Predictions of a model fitted to DFT for real and hypothetical materials (not calculations):

Calculations on Ba2RhPdIn6 (Immm) with ML-r²SCAN yield a free-carrier plasma frequency of 2.64 eV.
Calculations on the 6H-SiC(0001)/La2Sb interface with ML-r²SCAN with HSE06 band edges (remark: this method failed a lab check) yield a Schottky barrier height for electrons of 0.78 eV.
With ML-r²SCAN+rVV10, we obtain for the (211) surface of Zr3Pt2 (P4/mbm) a work function φ of 3.89 eV.
With ML-r²SCAN, we obtain for an amorphous SiO2/HfO2 stack with an oxide layer whose cations are 50% cesium and 50% niobium (remark: a learned potential made the glass; this method failed a lab check; the HfO2 is largely crystalline) a Vth change of -1.214 V.
Calculations on Ti4ZnGa11 (R3m) with ML-r²SCAN yield a bulk resistivity at room temperature of 24.4 micro-ohm cm.
With ML-r²SCAN, we obtain for a RbSn2I4Br(021) slab (Cmcm) a surface energy γ of 0.06 J m⁻².
Calculations on N on Se's site in Mg2P2Se6 (R-3) with ML-r²SCAN+rVV10 with HSE06 band edges (remark: further charges may be stable) yield a trap level Et − Ev (0/-) of 0.51 eV.
With ML-r²SCAN, we obtain for a Cs2CaSiO4(100) slab (I-4) an ionization energy of 4.37 eV.